Surrogate-model predictions

{"compound": "theta-alumina", "space_group": "C2/m", "system": "vacancy–sodium defect pair (V_{Al}–Na_{i})", "method": "surrogate DFT-HSE06", "remark": "shallow levels aren't counted", "acceptor level (0/-1) above Ev [eV]": 1.16}
{"compound": "c-silicon", "system": "gallium–palladium defect pair (Ga_{Si}–Pd_{Si})", "method": "estimated DFT-HSE06", "remark": "shallow levels aren't counted", "acceptor level (0/-1) above Ev [eV]": 0.78}